Surrogate-model predictions for possibly hypothetical materials (not calculations):

1. VN (100)/ML MoSSe (S side down): ML-r²SCAN+rVV10 unrelaxed work of separation 0.72 J/m²
2. Sn (100)/ML BiOI: ML-r²SCAN+rVV10 unrelaxed work of separation 0.30 J/m²
3. TiC (100)/ML PtSe2: ML-r²SCAN+rVV10 unrelaxed work of separation 0.65 J/m²
4. VSe2/ML α-In2Se3 (octahedral In down): ML-r²SCAN+rVV10 unrelaxed work of separation 0.25 J/m²